RbReO2F4 (P-421m)
functional: ML-DFT-HSE06
estimated band gap: 5.10 eV

PtTe2 on CdSe(0001)
functional: ML-r²SCAN with HSE06 band edges
remark: this method failed a lab check
electron barrier: 0.11 eV